Surrogate-model predictions

tetragonal zirconia, diffusion of interstitial Ni, doubly positive by ML-r²SCAN => migration barrier 2.3 eV
magnesium oxide, N at the O position neighboring Sn at the Mg position by ML-predicted HSE => binding energy Eb (isolated defects minus complex) for EF at midgap 2.1 eV
BN in F-43m, As on B's site next to Ga on N's site by ML-predicted HSE => binding energy Eb (isolated defects minus complex) for EF at the VBM -0.91 eV
monoclinic hafnium oxide, diffusion of the N_O-V_O complex, singly negative by ML-estimated r²SCAN => migration barrier 3.05 eV
wurtzite beryllium oxide, diffusion of interstitial Fe, triply positive by estimated r²SCAN => migration barrier 1.81 eV
cubic indium oxide, Co interstitial neighboring a Ni interstitial by estimated HSE => binding energy Eb (isolated defects minus complex) for (Co_i-Ni_i)^{•••} from Co_i^{•} + Ni_i^{••} -0.63 eV
aluminum nitride, Ga at the Al position neighboring a Na interstitial by ML-predicted HSE => binding energy Eb (isolated defects minus complex) for (Ga_Al-Na_i)′ from Ga_Al^{×} + Na_i′ 0.66 eV
rhombohedral perovskite lanthanum aluminate, Ca at the La position neighboring Hf at the Al position by ML-estimated HSE (remark: shallow levels aren't counted) => transition level ε(2+/+) measured from the VBM 0.02 eV
2H-MoS2 in P63/mmc, Al on Mo's site next to interstitial Fe by ML-predicted HSE => binding energy Eb (isolated defects minus complex) for EF at the VBM 1.46 eV
4H-silicon carbide in #186, As at the Si position neighboring S at the C position by ML-predicted HSE => binding energy Eb (isolated defects minus complex) for EF at midgap -1.16 eV
gallium arsenide, B at the Ga position neighboring W at the Ga position by ML-HSE (remark: shallow levels aren't counted) => transition level ε(3+/2+) measured from the VBM 0.15 eV
silicon, Ge on a lattice site neighboring a Mn interstitial by ML-HSE => binding energy Eb (isolated defects minus complex) for (Ge_Si-Mn_i)^{•} from Ge_Si^{×} + Mn_i^{•} 0.05 eV